{"compound": "Rb4Pu2Ge2WF20", "space_group": "P222", "method": "ML-r2SCAN+U and HSE06", "highest infrared-active longitudinal optical mode frequency [cm⁻¹]": 610}
{"compound": "La2S2(CN2)", "space_group": "P-3m1", "method": "ML-DFT-r2SCAN", "highest infrared-active longitudinal optical mode frequency [cm⁻¹]": 2104}